compound; symmetry; case; functional; remark; result
β-Al0.5In0.25Ga1.25O3/β-Al1.5In0.25Ga0.25O3 on β-Ga2O3(010); -; -; an ML model of a dielectric-dependent hybrid + spin-orbit coupling; this method failed a lab check; electron barrier from the first layer into the second 0.74 eV
In(101)/Al-ended V₂AlC(0001) interface; -; -; ML-r²SCAN+rVV10; this method failed a lab check; work of separation 1.59 J/m²
TaCr₂/ZnO(101̄0); -; -; ML-r²SCAN with HSE06 band edges; this method failed a lab check; electron barrier -0.10 eV
fcc Au; -; isolated Ni solute atom; ML-r2SCAN meta-GGA; -; heat of solution from its element 0.54 eV
AlP₃O₆F₆; R3̄c; -; ML-r2SCAN meta-GGA; -; mean lattice thermal conductivity with one isotope of each element at 300 K by the Boltzmann equation in r2SCAN 2.11 W/(m K)
Ta₄MoCN₄; P312; -; ML-r2SCAN meta-GGA; -; predicted band gap 0.00 eV
orthorhombic SrSn(010)/cubic Ba₂MgWO₆(110) interface; -; -; ML-r²SCAN+rVV10 with HSE06 band edges; this method failed a lab check; electron barrier 0.13 eV
Sr₂NiPaO₆ (strontium nickel protactinium oxide); I4/m; (001) face, from the bulk band edges; ML-HSE06 hybrid DFT; -; ionization energy 4.42 eV
non-crystalline (TiO₂)₀.₅₇(HfO₂)₀.₄₃; -; -; ML-r²SCAN+rVV10; a learned potential made the glass; formation energy -3.49 eV/atom
P63/mmc C(0001) on I4/mmm Ba3In2O6(001); -; -; ML-r²SCAN+rVV10 with HSE06 band edges; this method failed a lab check; electron barrier 1.28 eV
CoAl on AlGaN2(0001); -; -; ML-r²SCAN with HSE06 band edges; this method failed a lab check; electron barrier 1.66 eV
intermetallic Zr₃Co₄Ga₂; C2/m; -; ML-r2SCAN meta-GGA; -; formation energy -0.34 eV per atom
SrTm₂Te₄ (strontium thulium telluride); Pnma; at 300 K; ML-r²SCAN+rVV10; -; isotopically pure lattice thermal conductivity 1.52 W/(m K)
monolayer MoSe₂/W(100); -; -; ML-r²SCAN+rVV10; -; unrelaxed work of separation 2.07 J/m²
intermetallic Y₃Fe₈Al; R3m; -; ML-r2SCAN meta-GGA; -; plasma frequency 2.34 eV
Zr₅SnSb₂ (zirconium tin antimonide); I4/mcm; -; ML-HSE06 hybrid DFT; -; predicted band gap 0.00 eV
BaGe₂O₅; C2/c; N(O); ML-HSE06 hybrid DFT; further charges may be stable; transition level above valence band (0/-1) 1.94 eV
Ba₁₁Y₃Ru₂O₁₂F₁₅; R3̄; -; ML-r2SCAN meta-GGA; without LO-TO splitting; highest zone-center phonon 666 cm⁻¹
Au₃Zn/Ge(110); -; -; ML-r2SCAN meta-GGA; -; interface energy 0.58 J/m²
LaYCu₈Si₄ (lanthanum yttrium copper silicide); P3m1; (101̄2) face; ML-r²SCAN+rVV10; -; work function 4.01 eV
TbMgCo₃O₈ (terbium magnesium cobalt oxide); P1̄; -; ML-HSE06 hybrid DFT; 4f levels left out; predicted band gap 2.74 eV
Mg₂Pt₆B (magnesium platinum boride); Fm3̄m; -; ML-r2SCAN meta-GGA; -; formation energy -0.66 eV per atom
TaCd₂P₃ (tantalum cadmium phosphide); Cmc2₁; -; ML-r2SCAN meta-GGA; -; shear modulus 22.6 GPa
Lu₃SbO₇; Cmcm; V(Sb)⁰, Sb-rich; ML-r2SCAN meta-GGA; -; formation energy 10.71 eV
Rb₄SiS₄; P4₂/nmc; -; ML-r²SCAN+rVV10; -; formation energy -1.37 eV per atom
Nb₄SiC₃(101̄0) surface; P6₃/mmc; -; ML-RPBE; -; adsorption energy of CO by RPBE -1.20 eV
LaAgSi (lanthanum silver silicide); P6₃mc; (101̄6) face; ML-r2SCAN meta-GGA; -; surface energy 1.09 J/m²
K₄Al₃TeRhS₅O₆; P1; -; ML-r2SCAN meta-GGA; -; electronic permittivity by r2SCAN 3.57
YRh₅/BAs(001); -; -; ML-r2SCAN meta-GGA; -; interface energy -0.38 J/m²
a-Zr₈₂La₇B₁₁; -; -; ML-r2SCAN meta-GGA; a learned potential made the glass; formation energy 0.04 eV/atom
amorphous Y60La23Hf17 oxide; -; -; ML-r2SCAN meta-GGA; a learned potential made the glass; static dielectric constant 20.5
ScZr₅CuTe₂ (scandium zirconium copper telluride); Amm2; -; ML-r²SCAN+rVV10; without LO-TO splitting; highest zone-center phonon 259 cm⁻¹